Estimated by a model fitted to DFT

Task: estimate the estimated r²SCAN+rVV10 result for Pm-3m Ti3AlN(110) on P63/mmc Hf2S(10-10).
Answer: work of separation 3 J/m²

Q: What does estimated r²SCAN+rVV10 give for vanadium(110)/titanium disilicide (010) (C49 structure) (remark: this method has passed no lab check, and failed one on pairs that react)?
A: The work of separation is 5 J/m².

Task: estimate the estimated r²SCAN+rVV10 result for a Co2Al9(001) (P2_1/c)/TiRe(100) (Pm-3m) stack.
Answer: work of separation 5.3 J/m²

Task: estimate the estimated r²SCAN+rVV10 result for a ZrW2(111) (Fd-3m)/ZrNi3(0001) (P6_3/mmc) stack.
Answer: work of separation 5 J/m²

Task: estimate the estimated r²SCAN+rVV10 result for a tantalum nitride (100) (Fm-3m)/Ti3InN(111) (Pm-3m) stack.
Answer: work of separation 3.2 J/m²

Q: What does estimated r²SCAN+rVV10 give for a tungsten mononitride (10-10) (P-6m2)/copper(100) (Fm-3m) stack?
A: The work of separation is 2 J/m².

Task: estimate the estimated r²SCAN+rVV10 result for a molybdenum monocarbide (10-10) (P-6m2)/sodium chloride (110) (Fm-3m) stack (remark: this method failed a lab check: work of separation).
Answer: work of separation 0.5 J/m²

Task: estimate the estimated r²SCAN+rVV10 result for a Nb5N6(10-10) (P6_3/mcm)/Pd7Se4(100) (P2_12_12) stack.
Answer: work of separation 3 J/m²

Q: What does estimated r²SCAN+rVV10 give for a nickel monoaluminide (110) (Pm-3m)/yttrium tetraboride (100) (P4/mbm) stack?
A: The work of separation is 2.1 J/m².

Task: estimate the estimated r²SCAN+rVV10 result for Pnma Ca2GeO4(100) on P63mc ZnO(10-10).
Answer: work of separation 1.8 J/m²

Q: What does estimated r²SCAN+rVV10 give for a platinum monogermanide (011) (Pnma)/lead zirconate (011) (Pbam) stack (remark: this method failed a lab check: work of separation)?
A: The work of separation is 1.3 J/m².

Q: What does estimated r²SCAN+rVV10 give for a lanthanum copper oxysulfide (101) (P4/nmm)/lead chloride (101) (Pnma) stack?
A: The work of separation is 0.8 J/m².

Task: estimate the estimated r²SCAN+rVV10 result for a ThRh3(111) (Pm-3m)/Ba5Nb4O15(0001) (P-3m1) stack (remark: this method failed a lab check: work of separation).
Answer: work of separation 1.5 J/m²

Q: What does estimated r²SCAN+rVV10 give for a niobium diselenide (0001) (P6_3/mmc)/IrGe4(0001) (P3_121) stack?
A: The work of separation is 1.3 J/m².

Q: What does estimated r²SCAN+rVV10 give for an AuSn4(001) (Ccce)/tantalum disulfide (0001) (P6_3/mmc) stack?
A: The work of separation is 0.9 J/m².

Task: estimate the estimated r²SCAN+rVV10 result for Pm-3m YbIn(110) on P42/mnm TaO2(110).
Answer: work of separation 1.9 J/m²

Task: estimate the estimated r²SCAN+rVV10 result for indium(101)/carbon(110) (diamond structure) (remark: this method failed its lab check).
Answer: work of separation 2.2 J/m²

Task: estimate the estimated r²SCAN+rVV10 result for a molybdenum phosphide (10-11) (P-6m2)/molybdenum disulfide (0001) (R3m) stack (remark: this method failed a lab check: work of separation).
Answer: work of separation 1 J/m²

Q: What does estimated r²SCAN+rVV10 give for a tantalum(111) (Im-3m)/nickel monoboride (111) (Cmcm) stack?
A: The work of separation is 4.9 J/m².

Q: What does estimated r²SCAN+rVV10 give for a Ti3AlC(110) (Pm-3m)/niobium disilicide (10-10) (P6_222) stack?
A: The work of separation is 4.4 J/m².

Q: What does estimated r²SCAN+rVV10 give for an actinium oxybromide (001) (P4/nmm)/calcium peroxide (001) (I4/mmm) stack?
A: The work of separation is 0.3 J/m².

Task: estimate the estimated r²SCAN+rVV10 result for a nickel monoaluminide (110) (Pm-3m)/LaCu2(10-11) (P6/mmm) stack.
Answer: work of separation 2.5 J/m²

Q: What does estimated r²SCAN+rVV10 give for a Nb3Au(110) (Pm-3n)/YbIn(110) (Pm-3m) stack?
A: The work of separation is 3 J/m².

Task: estimate the estimated r²SCAN+rVV10 result for a ZrRh3(100) (Pm-3m)/CaZn2As2(10-11) (P-3m1) stack (remark: this method failed a lab check: work of separation).
Answer: work of separation 2.6 J/m²

Task: estimate the estimated r²SCAN+rVV10 result for Pa-3 PtAs2(100) on Fd-3m ZnGa2O4(100).
Answer: work of separation 1.6 J/m²

Task: estimate the estimated r²SCAN+rVV10 result for an aluminum(110) (Fm-3m)/Co2FeAl(111) (Fm-3m) stack.
Answer: work of separation 4.4 J/m²

Q: What does estimated r²SCAN+rVV10 give for a Hf3Ge2(110) (P4/mbm)/CuAl(11-2) (C2/m) stack?
A: The work of separation is 3.4 J/m².

Task: estimate the estimated r²SCAN+rVV10 result for I4/m Hf5Te4(100) on F-43m CuCl(110) (remark: this method failed a lab check: work of separation).
Answer: work of separation 1.1 J/m²

Q: What does estimated r²SCAN+rVV10 give for a neodymium antimonide (100) (Fm-3m)/Y4C5(010) (Pbam) stack?
A: The work of separation is 1.4 J/m².

Task: estimate the estimated r²SCAN+rVV10 result for a tungsten disilicide (101) (I4/mmm)/niobium monoboride (111) (Cmcm) stack.
Answer: work of separation 3.8 J/m²

Q: What does estimated r²SCAN+rVV10 give for Pm-3m ZrRu(110) on Cmcm HfSi2(010)?
A: The work of separation is 4.3 J/m².

Task: estimate the estimated r²SCAN+rVV10 result for a nickel(111) (Fm-3m)/IrGe(001) (Pnma) stack.
Answer: work of separation 3.4 J/m²